Crystal  Space group  Case  Theory  Remark  Result
RaIrF6  #148  -  ML-DFT-r2SCAN  without LO-TO splitting  highest optical phonon frequency at Γ 605 cm⁻¹
a-Si0.54Ca0.3Y0.16O1.3N0.21  -  -  ML-r²SCAN+rVV10  a learned potential made the glass  mass per unit volume 3.2 g/cm^3
amorphous ZrO2 with a FeZr metal gate  -  -  ML-DFT-r2SCAN  a learned potential made the glass  work per unit area to separate the interface without relaxation 3.7 J/m2
La3Sn7 on In2AsP(110)  -  -  ML-DFT-r2SCAN  -  specific interfacial energy 0.0 J/m2
Pnma Ni2Si(100) on P4/mmm TlAlF4(001)  -  -  ML-r²SCAN+rVV10 with HSE06 band edges  this method failed a lab check  electron barrier height 1.8 eV
a-SiO2-ZrO2 (33 mol% ZrO2, balance SiO2)  -  -  ML-DFT-r2SCAN  a learned potential made the glass  dielectric constant κ (static) 7.2
Sb2SiS6  #5  -  ML-DFT-HSE06  -  estimated band gap 2.4 eV
BaRaC2O6  #122  platinum replacing carbon  ML-DFT-HSE06  further charges may be stable  (-/0) level relative to the valence band maximum 3.2 eV